Estimates, from a fitted model

# ML-estimated band gap [electron volts]; ML-estimated modulus of compression [gigapascals]; ML-estimated Debye temperature [K]; ML-estimated formation enthalpy [eV/atom]; ML-estimated static dielectric constant
CsBaPSe$_4$ 2.9 17 143 -1.3 9.3
Ba3Ho2(PSe4)4 2.2 29 185 -1.2 11.5
CeMn4As12 0.22 80 343 -0.41 26.6
Rb1.9K0.1BeO2 4.1 42 256 -2.1 8.6
KTa3(MoO6)2 1.9 140 394 -2.7 31.6
Ag$_{0.5}$Na$_{1.5}$F 3.1 37 310 -1.9 7.2
CdSi$_{0.3}$Ge$_{0.7}$P$_2$ 1.9 80 342 -0.21 12.7
LaNdZnTiO6 [P21/c] 3.3 150 441 -3.3 32.7